ML-hybrid DFT (HSE06) gives a Zr-for-Ac substitution in actinium chloride in P6_3/m (remark: further charges may be stable) a transition level above valence band (+1/0) of 3.37 eV.
ML-DFT (r2SCAN) gives the (011) surface of Au6AlSi in P21 a work function of 4.84 eV.
ML-DFT (r2SCAN) predicts that Sr5Y4Ga4Pd17 in Cmcm has a bulk modulus of 88 GPa.
ML-hybrid DFT (HSE06) predicts that NiMnVS4 in Imm2 has a predicted band gap of 0.00 eV.
ML-r2SCAN+rVV10 predicts that LiCo3 (110) in Fm-3m has a work function of 3.98 eV.
ML-r2SCAN+rVV10 gives In(NH3)2(CH4)F4·H2O in P1 a bulk modulus of 31.1 GPa.
ML-DFT (r2SCAN) gives AlW on amorphous HfSiO4 (remark: a learned potential made the glass; this method failed a lab check) an effective work function of 3.99 eV.
ML-DFT (r2SCAN) predicts that amorphous Fe39B34Co21C6 (remark: a learned potential made the glass; the modulus is about 15% above a fully relaxed glass's) has a Young's modulus of 218 GPa.
ML-r2SCAN+rVV10 gives C5H12AlN in P2_1/c a predicted band gap of 5.07 eV.
ML-DFT (r2SCAN) gives ScSi2O6 in P2/c a hole mass of 8.2 m_e.
an ML model of the study of a defect (r2SCAN, against HSE06's band edges) predicts that a Cu interstitial in HfZrPd4O12 in C2/c (remark: further charges may be stable) has a defect's formation energy in mid-gap, under the growth that favours it of 1.31 eV.
ML-DFT (r2SCAN) predicts that Zn8In3Ga5O20 (10-11) in P6_3/mmc has an ionization energy of 6.06 eV.
ML-hybrid DFT (HSE06) predicts that RbAsSeF4 in P2_1/c has a predicted band gap of 4.05 eV.
ML-HSE06 + SOC predicts that the MgS0.125Se0.625Te0.25/In0.625Al0.125Ga0.25As interface, pseudomorphic on GaSb(001) (remark: this method failed a lab check) has a hole barrier from the first layer into the second of -1.24 eV.
ML-DFT (r2SCAN) predicts that InGa4Te7 (010) in Pmn2_1 has a surface energy of 0.19 J/m2.
ML-DFT (r2SCAN) gives the dilute limit of Fe doping in fcc aluminum a heat of solution from its element of -0.44 eV.